Surrogate-model predictions for possibly hypothetical materials (not calculations)

ScAl7O12 in R3; ML-r2SCAN and HSE06; strongest infrared line wavenumber: 542 cm⁻¹
CsScCdTe3 in Cmcm; ML-r2SCAN+rVV10 and r2SCAN; strongest infrared line wavenumber: 122 cm⁻¹
SrAl2Ge2O8 in C2/c; ML-r²SCAN; strongest infrared line wavenumber: 825 cm⁻¹
monoclinic Ge$_2$SSe$_3$ in Cm; ML-r2SCAN+rVV10 and r2SCAN; strongest infrared line wavenumber: 308 cm⁻¹
Fe2Ti2O5Se2 in C2/m; ML-r²SCAN; strongest infrared line wavenumber: 374 cm⁻¹
monoclinic Na$_2$Mg$_3$Si$_3$S$_2$O$_{14}$ in P2$_1$; ML-r²SCAN; strongest infrared line wavenumber: 984 cm⁻¹
monoclinic Ga$_2$Te$_3$ in C2/m; ML-r2SCAN+rVV10 and r2SCAN; strongest infrared line wavenumber: 179 cm⁻¹
monoclinic NaFe$_2$Ni$_2$AgF$_{12}$ in P2$_1$; ML-r2SCAN+U and HSE06; strongest infrared line wavenumber: 470 cm⁻¹
monoclinic YSnF$_7$ in P2$_1$/c; ML-r²SCAN; strongest infrared line wavenumber: 526 cm⁻¹
orthorhombic CsCoAsO$_4$ in Pnma; ML-r2SCAN+U and HSE06; strongest infrared line wavenumber: 794 cm⁻¹
orthorhombic BaSrZn$_2$Se$_4$ in Imma; ML-r2SCAN+rVV10 and r2SCAN; strongest infrared line wavenumber: 160 cm⁻¹
tetragonal Ag$_2$InAlTe$_4$ in I$\bar{4}$; ML-r2SCAN+rVV10 and r2SCAN; strongest infrared line wavenumber: 299 cm⁻¹
rhombohedral SrSc$_2$TiO$_6$ in R3; ML-r²SCAN; strongest infrared line wavenumber: 334 cm⁻¹
CsAuTe3 in C2/c; ML-r2SCAN+rVV10 and r2SCAN; strongest infrared line wavenumber: 115 cm⁻¹
monoclinic Ba$_2$Ca$_2$V$_3$Mo$_6$S$_{16}$ in C2/c; ML-r2SCAN+rVV10 and r2SCAN; strongest infrared line wavenumber: 321 cm⁻¹
MgAl4O7 in C2/c; ML-r²SCAN; strongest infrared line wavenumber: 753 cm⁻¹